Surrogate-model predictions

zinc-blende GaAs, Al occupying one Ga site and the Mg_Ga substitutional defect side by side; surrogate HSE06; binding energy for all-neutral constituents: -0.01 eV